Surrogate-model predictions

polar orthorhombic HfO2, vacancy on the oxygen site beside boron replacing a hafnium atom by ML-predicted HSE06 (remark: shallow levels aren't counted) => transition level above valence band (-4/-5) 5.69 eV
β-Si3N4, In on Si's site next to Ti on Si's site by ML-predicted HSE06 => association energy for In_Si(-1) + Ti_Si(-2) → In_Si–Ti_Si(-3) -0.99 eV
cubic diamond (C), 1NN complex of the Bi-on-C substitution with P on the C sublattice by ML-predicted HSE06 => binding energy associated with Bi_C(+1) + P_C(+1) → Bi_C–P_C(+2) -2.95 eV
2H-MoS2, C_S-La_Mo pair by ML-predicted HSE06 => fixed-charge binding energy for C_S(0) + La_Mo(+1) → C_S–La_Mo(+1) 1.33 eV
rutile SnO2 (space group P42/mnm), Nb occupying one Sn site directly beside Lu at a site normally held by Sn by ML-predicted HSE06 => complex binding energy for total charge +1 0.45 eV
3C-SiC, substitutional Ca on the Si site next to substitutional Al on the Si site by ML-estimated HSE06 => reaction energy gain for Al_Si(0) + Ca_Si(0) → Al_Si–Ca_Si(0) 0.61 eV
ZrN (space group Fm-3m), phosphorus migration by the vacancy mechanism, rock-salt, on Zr's site, paired with a vacancy of Zr by ML-r2SCAN => rate-limiting migration barrier 3.13 eV
cubic GaAs, Co_i-H_i complex by ML-HSE06 => pair binding energy for a Fermi level at the conduction band's bottom 0.87 eV
silicon, F on Si's site next to In on Si's site by ML-predicted HSE06 => binding energy (positive if they attract) (F_Si(+1) + In_Si(-1) → F_Si–In_Si(0)) 1.94 eV
rhombohedral LiTaO3, Fe on interstitial sites, q = +1 by estimated r2SCAN => energy barrier for diffusion (excluding formation) 1.16 eV
wurtzite GaN, Cu_i defect in the first coordination shell of one Zn atom in place of a host Ga atom by ML-HSE06 (remark: shallow levels aren't counted) => ε(+1/0) referenced to the valence band edge 1.21 eV
crystalline InGaZnO4, with Ga and Zn ordered in rows, Ca_Ga-O_i pair by estimated HSE06 => stabilization energy of the pair in Ca_Ga(+1) + O_i(+1) → Ca_Ga–O_i(+2) 0.84 eV